Ba₆Ti₂SiO₁₂ in #139 | ML-r2SCAN0 (remark: without LO-TO splitting) | highest-frequency Γ mode without LO–TO splitting 788 cm^-1
FeNiSb₄ in #10 | ML-r2SCAN+rVV10 (remark: without LO-TO splitting) | highest-frequency Γ mode without LO–TO splitting 265 cm^-1